Estimates, from a fitted model

Mo2Zn2B features an ML-estimated incompressibility of 245 GPa.
Sn0.3Si0.7 features an ML-estimated incompressibility of 68 GPa.
Hf0.2Zr0.8N features an ML-estimated incompressibility of 229 GPa.
Nb0.8Mo0.2 features an ML-estimated incompressibility of 190 GPa.
Cl6FeNa3 features an ML-estimated incompressibility of 9.3 GPa.
cubic Fe0.04Pd0.96 (Fm-3m, #225) features an ML-estimated incompressibility of 227 GPa.
O8TiW2 features an ML-estimated incompressibility of 65 GPa.
cubic F4LaLi (Fm-3m, #225) features an ML-estimated incompressibility of 94 GPa.
Nb2BiC (P63/mmc) features an ML-estimated incompressibility of 167 GPa.